Values estimated by a neural network.

Ba$_{0.5}$Ca$_{0.5}$HfO$_{3}$–SrSnO$_{3}$ heterointerface grown on PbHfO$_{3}$(001) | an ML model of a dielectric-dependent hybrid + spin-orbit coupling (remark: this method failed a lab check) | hole barrier from the first layer into the second: 0.13 eV